Task: estimate the ML-r²SCAN+rVV10 result for P63/mmc Hf(0001) on P63/mmc Ho(10-10) (remark: this method failed a lab check).
Answer: work per unit area to separate the interface into two free surfaces 2.83 J/m²

Q: What does ML-r²SCAN+rVV10 give for the Ru(10-11)/Sb(0001) interface (remark: this method failed a lab check)?
A: The work per unit area to separate the interface into two free surfaces is 2.54 J/m².

Task: estimate the ML-r²SCAN+rVV10 result for the ZnTe(110)/Te<sub>3</sub>SeO<sub>8</sub>(001) interface (remark: this method failed a lab check).
Answer: work per unit area to separate the interface into two free surfaces 0.18 J/m²

Q: What does ML-r²SCAN+rVV10 give for P6/mmm SrPd5(10-10) on I-42d CuGaSe2(110) (remark: this method failed a lab check)?
A: The work per unit area to separate the interface into two free surfaces is 1.85 J/m².

Task: estimate the ML-r²SCAN+rVV10 result for Pm-3m CsCl(110) on R-3c Ga2O3(01-12) (remark: this method failed a lab check).
Answer: work per unit area to separate the interface into two free surfaces 0.51 J/m²

Q: What does ML-r²SCAN+rVV10 give for Pm-3m TmMg(110) on R-3m NaLuS2(10-14) (remark: this method failed a lab check)?
A: The work per unit area to separate the interface into two free surfaces is 0.99 J/m².

Task: estimate the ML-r²SCAN+rVV10 result for Fm-3m PrN(100) on R-3 ZnTiO3(0001) (remark: this method failed a lab check).
Answer: work per unit area to separate the interface into two free surfaces 1.39 J/m²

Q: What does ML-r²SCAN+rVV10 give for the Li(111)/Yb<sub>3</sub>Si<sub>5</sub>(10-10) interface (remark: this method failed a lab check)?
A: The work per unit area to separate the interface into two free surfaces is 1.83 J/m².

Task: estimate the ML-r²SCAN+rVV10 result for the LiBr(100)/MnO(100) interface (remark: this method failed a lab check).
Answer: work per unit area to separate the interface into two free surfaces 0.54 J/m²

Q: What does ML-r²SCAN+rVV10 give for the ScPt<sub>3</sub>(100)/AgTaF<sub>6</sub>(001) interface (remark: this method failed a lab check)?
A: The work per unit area to separate the interface into two free surfaces is 1.21 J/m².

Q: What does ML-r²SCAN+rVV10 give for the Sr<sub>2</sub>Ge(001)/KHoS<sub>2</sub>(0001) interface (remark: this method failed a lab check)?
A: The work per unit area to separate the interface into two free surfaces is 0.63 J/m².

Q: What does ML-r²SCAN+rVV10 give for Pnma SrZnO2(001) on R-3m GeSb2Te4(0001) (remark: this method failed a lab check)?
A: The work per unit area to separate the interface into two free surfaces is 0.41 J/m².

Task: estimate the ML-r²SCAN+rVV10 result for the ZnSe(110)/Mo<sub>2</sub>C(101) interface (remark: this method failed a lab check).
Answer: work per unit area to separate the interface into two free surfaces 2.01 J/m²

Q: What does ML-r²SCAN+rVV10 give for the SiGe(110)/NdSe(100) interface (remark: this method failed a lab check)?
A: The work per unit area to separate the interface into two free surfaces is 1.56 J/m².

Q: What does ML-r²SCAN+rVV10 give for Pnnm InS(010) on P3121 GeO2(10-11) (remark: this method failed a lab check)?
A: The work per unit area to separate the interface into two free surfaces is 1.34 J/m².

Q: What does ML-r²SCAN+rVV10 give for the TlBiS<sub>2</sub>(0001)/Zr<sub>2</sub>Si(211) interface, lattice match 3 (remark: this method failed a lab check)?
A: The work per unit area to separate the interface into two free surfaces is 1.53 J/m².

Q: What does ML-r²SCAN+rVV10 give for the Be<sub>2</sub>C(111)/Pm(0001) interface (remark: this method failed a lab check)?
A: The work per unit area to separate the interface into two free surfaces is 1.75 J/m².

Q: What does ML-r²SCAN+rVV10 give for P63/mmc Ti2AlN(0001) on R3m ZrCl2(0001), fit 2 (remark: this method failed a lab check)?
A: The work per unit area to separate the interface into two free surfaces is 0.44 J/m².

Task: estimate the ML-r²SCAN+rVV10 result for the AcH<sub>2</sub>(111)/Si<sub>2</sub>N<sub>2</sub>O(010) interface (remark: this method failed a lab check).
Answer: work per unit area to separate the interface into two free surfaces 2.36 J/m²

Q: What does ML-r²SCAN+rVV10 give for the PbZrO<sub>3</sub>(011)/AgCd<sub>2</sub>GaS<sub>4</sub>(100) interface (remark: this method failed a lab check)?
A: The work per unit area to separate the interface into two free surfaces is 0.86 J/m².

Task: estimate the ML-r²SCAN+rVV10 result for Pnma GeSe(100) on Pm-3m TmMg(100) (remark: this method failed a lab check).
Answer: work per unit area to separate the interface into two free surfaces 2.75 J/m²

Task: estimate the ML-r²SCAN+rVV10 result for P63/mmc Cr2AlC(0001) on R3m InGaZnO4(11-20) (remark: this method failed a lab check).
Answer: work per unit area to separate the interface into two free surfaces 2.75 J/m²

Task: estimate the ML-r²SCAN+rVV10 result for the SrZn<sub>2</sub>As<sub>2</sub>(10-11)/MgB<sub>9</sub>N(0001) interface (remark: this method failed a lab check).
Answer: work per unit area to separate the interface into two free surfaces 1.23 J/m²

Q: What does ML-r²SCAN+rVV10 give for the Ag(111)/Nb<sub>4</sub>O<sub>5</sub>(100) interface (remark: this method failed a lab check)?
A: The work per unit area to separate the interface into two free surfaces is 2.19 J/m².

Task: estimate the ML-r²SCAN+rVV10 result for the Ta<sub>2</sub>N(10-10)/Si(111) interface (remark: this method failed a lab check).
Answer: work per unit area to separate the interface into two free surfaces 3.41 J/m²

Task: estimate the ML-r²SCAN+rVV10 result for the La<sub>2</sub>Hf<sub>2</sub>O<sub>7</sub>(110)/Ba<sub>2</sub>HfS<sub>4</sub>(001) interface (remark: this method failed a lab check).
Answer: work per unit area to separate the interface into two free surfaces 0.66 J/m²

Task: estimate the ML-r²SCAN+rVV10 result for the GaP(111)B/LiI(111) interface (remark: this method failed a lab check).
Answer: work per unit area to separate the interface into two free surfaces 0.60 J/m²

Q: What does ML-r²SCAN+rVV10 give for the RuAl<sub>2</sub>(111)/CsS(011) interface (remark: this method failed a lab check)?
A: The work per unit area to separate the interface into two free surfaces is 0.77 J/m².

Task: estimate the ML-r²SCAN+rVV10 result for the KAlF<sub>4</sub>(001)/Ba<sub>3</sub>MgNb<sub>2</sub>O<sub>9</sub>(11-20) interface (remark: this method failed a lab check).
Answer: work per unit area to separate the interface into two free surfaces 0.34 J/m²

Task: estimate the ML-r²SCAN+rVV10 result for the Ti<sub>5</sub>Se<sub>4</sub>(110)/RbF(100) interface (remark: this method failed a lab check).
Answer: work per unit area to separate the interface into two free surfaces 0.48 J/m²

Task: estimate the ML-r²SCAN+rVV10 result for the rhombohedral Ga<sub>2</sub>O<sub>3</sub>(01-12)/BaS<sub>3</sub>(001) interface (remark: this method failed a lab check).
Answer: work per unit area to separate the interface into two free surfaces 0.70 J/m²

Q: What does ML-r²SCAN+rVV10 give for P213 PdGa(100) on P4/nmm InBi(001) (remark: this method failed a lab check)?
A: The work per unit area to separate the interface into two free surfaces is 0.99 J/m².